formula	space group	system	theory	Em [eV]
cubic SbScV	F-43m, No. 216	Sc vacancy migration, path: the easiest	ML-HSE06 on a learned potential's paths	1.13
monoclinic InSe4Ta	P2/c, No. 13	In vacancy migration, ion charge: 3, path: the easiest	ML-HSE06 on a learned potential's paths	1.11
cubic AlN	Fm-3m, No. 225	interstitial Al (Al_i) diffusion, ion charge: 3, path: the easiest	ML-r2SCAN on a learned potential's paths	1.29
cubic In2Mg3	P4132, No. 213	interstitial Mg (Mg_i) diffusion, path: the easiest	ML-r2SCAN on a learned potential's paths	0.11
ZrSnO4	I41/a	Zr migration by the interstitial mechanism, charge: 4, path: the easiest	ML-r2SCAN on a learned potential's paths	2.59
monoclinic CrLiO6Si2	P21/c, No. 14	Li vacancy migration, ion charge: 1, path: the easiest	ML-r2SCAN+U on a learned potential's paths	1.57
trigonal O6SrWZr	P-31c, No. 163	O vacancy migration, ion charge: -2, path: the easiest	ML-r2SCAN on a learned potential's paths	1.14
cubic Cd4SeTe3	P-43m, No. 215	Cd vacancy migration, ion charge: 2, path: the easiest	ML-HSE06 on a learned potential's paths	0.92